Estimated by a model fitted to DFT

With ML-predicted r2SCAN+rVV10, we obtain for Pm-3m MgAu(110) on Pm-3m TmMg(100) a work of separation per unit area of 2.26 J/m^2.
With ML-predicted r2SCAN+rVV10, we obtain for cubic Ir(111) on orthorhombic AlTaO₄(010) (remark: this method failed a lab check: work of separation) a work of separation per unit area of 1.42 J/m^2.
With ML-predicted r2SCAN+rVV10, we obtain for orthorhombic Nb₅B₆(010) on orthorhombic Ag₂SiO₃(001) (remark: this method failed a lab check: work of separation) a work of separation per unit area of 3.12 J/m^2.
With ML-predicted r2SCAN+rVV10, we obtain for P42/mnm MoO2(101) on C2/m TiO(001) a work of separation per unit area of 2.82 J/m^2.
With ML-predicted r2SCAN+rVV10, we obtain for Co(0001) on HfSi(210) (FeB structure) (remark: this method has passed no lab check, and failed one on pairs that react) an interface separation energy of 3.79 J/m^2.
With ML-predicted r2SCAN+rVV10, we obtain for cubic Nb₃Al₂C(110) on fcc Ac(111) a work of separation per unit area of 2.39 J/m^2.
Calculations on the NbN(001) (rock salt structure)–Ce(001) interface with ML-predicted r2SCAN+rVV10 (remark: this method has passed no lab check, and failed one on pairs that react) yield an interface separation energy of 2.35 J/m^2.
With ML-predicted r2SCAN+rVV10, we obtain for fcc Ni(111) on orthorhombic AlGaN₂(010) [wurtzite (10-10)] (remark: this method failed a lab check: work of separation) a work of separation per unit area of 2.45 J/m^2.
With ML-predicted r2SCAN+rVV10, we obtain for the YTaO₄(1̄11) (M′-fergusonite structure)–RuAl(110) interface (remark: this method failed a lab check: a work of adhesion's change between two substrates) an interface separation energy of 1.19 J/m^2.
With ML-predicted r2SCAN+rVV10, we obtain for cubic PrN(100) on monoclinic YNbO₄(010) a work of separation per unit area of 1.11 J/m^2.
With ML-predicted r2SCAN+rVV10, we obtain for Pnma YCrO3(100) on R-3c LaAlO3(10-14) a work of separation per unit area of 3.44 J/m^2.
Calculations on the Ti₂N(101) (anti-rutile structure)–CuZn(110) interface with ML-predicted r2SCAN+rVV10 (remark: this method has passed no lab check, and failed one on pairs that react) yield an interface separation energy of 2.7 J/m^2.
Calculations on Im-3m Nb(100) on P4/mmm K2PdCl4(001) with ML-predicted r2SCAN+rVV10 (remark: this method failed a lab check: work of separation) yield a work of separation per unit area of 2.19 J/m^2.
Calculations on hexagonal Tm(101̄0) on hexagonal NiAs(101̄1) with ML-predicted r2SCAN+rVV10 yield a work of separation per unit area of 3.72 J/m^2.
With ML-predicted r2SCAN+rVV10, we obtain for hexagonal TiB₂(101̄2) on hexagonal Nb₃S₄(112̄0) a work of separation per unit area of 2.16 J/m^2.
Calculations on orthorhombic Pt₂Ge₃(100) on bcc Nb(110) with ML-predicted r2SCAN+rVV10 yield a work of separation per unit area of 3.73 J/m^2.